formula & theory & free energy of segregation to grain boundaries [eV] \\
\hline
Br dissolved in Cu at 850 K & ML-r²SCAN & -1.10 \\
B dissolved in Co (hcp) at 600 K & ML-r²SCAN & -1.31 \\